Machine-learning estimates, not calculations

ML-HSE06 run on bixbyite indium(III) oxide (Ia-3), (V_O–F_i) defect complex finished: binding energy of the complex (V_O²⁺ + F_i¹⁻ -> (V_O-F_i)¹⁺, > 0 is attractive) = 1.51 eV
estimated r2SCAN run on ZnO (zinc(II) oxide), migration of the phosphorus interstitial, q = +1 finished: migration barrier = 1.35 eV